Machine-learned estimates follow: all values approximate what the named method would give, and none is a calculation or measurement. Some random noise has been added.

With surrogate DFT-HSE06, the binding energy (neutral defects, isolated defects minus complex) for a vacancy of Sr next to Pt on Sr's site in tetragonal SrTiO3 (I4/mcm) is about 3.1 eV.
The table lists the surrogate DFT-HSE06 neutral-state binding energy for a complex of In at a site normally held by W and the Se_S substitutional defect at nearest-neighbour separation in monolayer WS2 as 0.7 eV.
Note on an As(Zr)-Sr(Hf) pair in ordered Hf0.5Zr0.5O2 (No. 7, ordered alloy): binding energy Eb (neutral pair from neutral constituents, positive if bound) with surrogate DFT-HSE06 is 5.3 eV.
Next is a pair of adjacent defects in monolayer WSe2 comprising one Ti atom in place of a host W atom and a single Fe atom replacing W, where surrogate DFT-HSE06 puts the pair dissociation energy (energy needed to split the neutral pair into isolated neutral defects) at 0.9 eV.
The surrogate DFT-HSE06 functional places the E$_b$ (neutral pair from neutral constituents, positive = bound) for the Hf–Bi complex (Hf$_\text{i}$–Bi$_\text{N}$) in wurtzite AlN (#186) at 0.3 eV.
Density functional theory with surrogate DFT-HSE06 puts the E_bind (positive if bound) for neutral pair from neutral constituents for nickel in an interstitial position adjacent to hafnium in an interstitial position in rhombohedral perovskite lanthanum aluminum oxide at 0.67 eV.
In this work, the binding energy (positive if they attract) (between neutral defects) for the P–Cl complex (P$_\text{O}$–Cl$_\text{O}$) in tetragonal OSn at the surrogate DFT-HSE06 level is about 1.3 eV.
The surrogate DFT-HSE06 result for the complex binding energy (positive = bound) for neutral defects of the Pt-N pair (Pt_{i}–N_{i}) in zincblende ZnSe (No. 216) is 2.34 eV.
Checked the surrogate DFT-HSE06 E_bind (neutral pair from neutral constituents, > 0 is attractive) for a defect pair of oxygen-site chlorine and the zirconium interstitial (Cl_{O}–Zrᵢ) in rutile (titanium dioxide) and got -1.2 eV.
The surrogate DFT-HSE06 data give the binding energy (positive if they attract) (between neutral defects) for the vacancy–Mn complex (V_O–Mn_i) in rhombohedral LaAlO3 (R-3c) as 2.14 eV.
When interstitial F next to interstitial Ru in zinc-blende GaP (F-43m) is treated with surrogate DFT-HSE06, the pair binding energy for neutral pair from neutral constituents (energy released on pairing) is 1.50 eV.
When Cr in an interstitial position next to a vanadium substitutional on In in InGaZnO<sub>4</sub> (P2/m, monoclinic, ordered alloy phase) is treated with surrogate DFT-HSE06, the complex binding energy (energy cost of separating the pair) for neutral defects is about 2.29 eV.
The surrogate DFT-HSE06 data give the association energy (positive = bound) for neutral pair from neutral constituents for vanadium on Zn's site next to interstitial Cu in wurtzite ZnO (P63mc) as about 0.84 eV.
The binding energy of the complex (neutral defects, energy released on pairing) that surrogate DFT-HSE06 assigns to As on O's site next to Ca on Sn's site in rutile SnO2 (P42/mnm) is 2.6 eV.
